CuAs2O6 (P2/c), (100) slab by ML-r2SCAN+U+rVV10 → surface energy per unit area 0.8 J/m²
tetragonal BaTiO3(100)/orthorhombic Rb2PtS2(001) heterojunction by ML-r2SCAN+rVV10 with HSE06 band edges → valence-band offset (film minus the substrate) -2.6 eV
monoclinic Y2SiO5(10-1) grown on cubic LaS(100) by ML-r2SCAN+rVV10 (remark: this method failed a lab check) → work of separation W_sep 1.1 J/m²
PtInSi2 (P-1) by ML-HSE06 hybrid DFT → estimated energy gap 0.0 eV